Compound	Symmetry	Theory	Young's modulus [GPa]
SrNiCoGa$_2$	I$\bar{4}$m2, No. 119	ML-DFT (r2SCAN)	91
ordered Sc$_2$In$_{0.5}$Ga$_{0.5}$Te	P$\bar{4}$m2, No. 115	ML-DFT (r2SCAN)	90